Surrogate-model predictions

estimated DFT-HSE06 predicts that Fe on Hf's site next to Na on Hf's site in HfO2 (space group Pca21) has a binding energy (positive if they attract) (Fe_Hf(0) + Na_Hf(0) → Fe_Hf–Na_Hf(0)) of 0.77 eV.
ML-estimated DFT-HSE06 predicts that the H–Cl complex (Hᵢ–Cl(O)) in theta-Al₂O₃ has a binding energy (positive if they attract) (Cl_O(+1) + H_i(-1) → Cl_O–H_i(0)) of 0.99 eV.